Neither calculated nor measured, every value below is a machine-learned model's estimate of what the named method would find. Some random noise has been added.

Turning to a defect pair in monolayer WS2 with a single Na atom replacing W next to Bi substituting for S (remark: all defects neutral), the estimated HSE06 pairwise binding energy amounts to 1.1 eV.
In the estimated HSE06 description of the Fe interstitial as a nearest neighbour of Zr at an interstitial site in monoclinic ZrO2, the defect binding energy (pair and separate parts all uncharged, positive means bound) is about 0.77 eV.
Evaluating the relaxed work of separation (impurity left on the energetically preferred surface) for an overlayer of Pt(001) on SiO2(111) (α-cristobalite structure) with F at a coverage of 0.14 ML at the buried interface (remark: this method failed a lab check: a work of adhesion's change between two substrates) with estimated r2SCAN+rVV10 gives 0.86 J/m2.
The predicted relaxed interfacial work of separation for the Ru(0001)/HfO2(001) (tetragonal zirconia structure) interface with 2.6 C atoms per square nanometre (remark: this method failed a lab check: a work of adhesion's change between two substrates), using estimated r2SCAN+rVV10, is 1.6 J/m2.
With exchange and correlation described by estimated HSE06, the binding energy (drop in energy from two distant neutral defects to one neutral pair) for the nearest-neighbour pair of a single H adatom and the F_Se substitutional defect in monolayer WSe2 is about 1.5 eV.
The estimated r2SCAN+rVV10 value of the work of separation (relaxed separated slabs minus the joined interface, per unit area, with the impurity on its preferred side) for the Pb(111)/rutile-type MgF2(110) boundary decorated with 13.3 atoms of C per square nanometre (remark: this method failed a lab check: a work of adhesion's change between two substrates) is about 0.58 J/m².
The predicted trap binding energy (last interstitial only, all species neutral, positive if trapped) for an interstitial Cu atom attached to the vacancy-centred Te2V cluster in silicon, using estimated HSE06, is about 2.67 eV.
As for In(101) on β-gallia-type Al2O3(100) with O at 0.71 monolayer coverage between them (remark: this method failed a lab check: a work of adhesion's change between two substrates), the work of separation after relaxation with estimated r2SCAN+rVV10 comes out at 0.6 J/m2.
For an interface holding 6.8 Cl atoms per square nanometre between Cu(111) and B-ended MgB2(10-14) (aluminium diboride structure) (remark: this method has passed no lab check, and failed one on pairs that react), estimated r2SCAN+rVV10 gives the relaxed film-substrate work of separation as 0.6 J/m².
Turning to the complex formed when one Ti atom in an interstitial position joins a single Se2V defect in germanium, the estimated HSE06 attachment energy (one extra neutral interstitial joining a neutral cluster, positive if bound) amounts to 2.1 eV.
In the case of H at an interstitial site at an interface site in the Cr (bcc)/Si(001) stack (remark: an idealized interface), the interfacial dopant segregation energy from estimated r2SCAN is -1.25 eV.
For a system consisting of a defect pair in rutile TiO2 with the Mo interstitial next to substitutional Ga on the Ti site, the estimated HSE06 neutral binding energy (referenced to the two isolated neutral defects, positive if pairing is favoured) is 3.77 eV.
Estimated HSE06 predicts the defect-defect binding energy for Au on the Si sublattice in the first coordination shell of O on the Si sublattice in SiGe (remark: all defects neutral) to be about 1.1 eV.
With estimated r2SCAN, the dopant segregation energy (positive if the dopant prefers the semiconductor interior to every interface site) for Au on Si(001) with Sn on a host lattice site at the interface (remark: an idealized interface) is about -0.36 eV.
The value we adopt for the estimated HSE06 neutral-pair binding energy of cuprite Cu2O with a single P atom replacing O sitting right next to Sn on the Cu sublattice is about 0.87 eV.
For reference, the estimated HSE06 neutral-pair binding energy for a substitutional Pd atom immediately neighbouring the Fe_i defect in Si is about 1.64 eV.
What does estimated HSE06 give for the neutral-pair binding energy (positive when the pair is more stable than its separate neutral parts) of Fe occupying one Ge site and Y occupying one Ge site in adjacent positions in the SiGe (F-43m) lattice? about 1.3 eV.
For silicon with interstitial Cl sitting right next to one W atom in place of a host Si atom, the complex binding energy (sum of the two neutral formation energies minus that of the neutral pair) at the estimated HSE06 level of theory is about 0.8 eV.
